Estimates for ideal, clean interfaces

Cu2CdSnS4(001) with an AgBr(100) overlayer by ML-estimated r2SCAN+rVV10 => ideal work of separation (W_sep) 0.5 J m-2
CuGaSe2(101) with a RbAu(110) overlayer by ML-estimated r2SCAN+rVV10 => ideal work of separation (W_sep) 0.58 J m-2
Ti2GaC(0001) with a Mo2N(101) overlayer by ML-estimated r2SCAN+rVV10 => ideal work of separation (W_sep) 4.43 J m-2
KHoS2(10-14) with a Rh2S3(001) overlayer by ML-estimated r2SCAN+rVV10 => ideal work of separation (W_sep) 0.75 J m-2
tetragonal BaTiO3(110) with a Rb2O(110) overlayer by ML-estimated r2SCAN+rVV10 => ideal work of separation (W_sep) 0.81 J m-2
Pa-3 PdSb2(100) on Pm-3m NbRh3(111) by ML-estimated r2SCAN+rVV10 => ideal work of separation (W_sep) 2.69 J m-2
SrCN2(01-12) with a CuInSe2(110) overlayer by ML-estimated r2SCAN+rVV10 => ideal work of separation (W_sep) 0.79 J m-2
CaAg(111) with a fcc Co(100) overlayer by ML-estimated r2SCAN+rVV10 => ideal work of separation (W_sep) 2.41 J m-2
ZnAl2Se4(001) with a RuS2(100) overlayer by ML-estimated r2SCAN+rVV10 => ideal work of separation (W_sep) 1.03 J m-2
BaMg2As2(0001) with a TlBr(110) overlayer by ML-estimated r2SCAN+rVV10 => ideal work of separation (W_sep) 0.66 J m-2
Fm-3m Co2FeSi(110) on I-42d CuAlS2(101) by ML-estimated r2SCAN+rVV10 (remark: this method failed a lab check: work of separation) => ideal work of separation (W_sep) 1.7 J m-2
ScPt3(100) with a Pt2Si(100) overlayer by ML-estimated r2SCAN+rVV10 => ideal work of separation (W_sep) 3.65 J m-2
ScNbO4(010) with a trigonal GeO2(10-11) overlayer by ML-estimated r2SCAN+rVV10 => ideal work of separation (W_sep) 1.25 J m-2
CaZn2As2(10-11) with an AlInN2(100) [wurtzite (11-20)] overlayer by ML-estimated r2SCAN+rVV10 => ideal work of separation (W_sep) 1.39 J m-2
LiZnP(110) with a MnO2(110) overlayer by ML-estimated r2SCAN+rVV10 => ideal work of separation (W_sep) 1.39 J m-2
CdTe(111)A with a LaZn5(0001) overlayer by ML-estimated r2SCAN+rVV10 (remark: this method failed a lab check: work of separation) => ideal work of separation (W_sep) 1.21 J m-2